{"formula": "YZnAl3", "sg": "I4mm, no. 107", "xc": "ML-r²SCAN", "G [GPa]": 44}
{"formula": "AlGaSb2(110)–Sc2Pt interface", "xc": "ML-r²SCAN", "energy per unit interface area [J/m^2]": 0.0}